Q: What does ML-r2SCAN meta-GGA give for PtSn14Zn [P21/c, no. 14]?
A: The density is 6.76 g/cm³.

Q: What does ML-revTPSS give for In10SiAs4Se19 [I-43d, no. 220]?
A: The density is 5.33 g/cm³.